{"formula": "Nb2CaBa3O9(0001) slab", "sg": "P-3m1", "case": "from the bulk band edges", "xc": "ML-hybrid DFT (HSE06)", "E_vac − E_VBM [eV]": 3.6}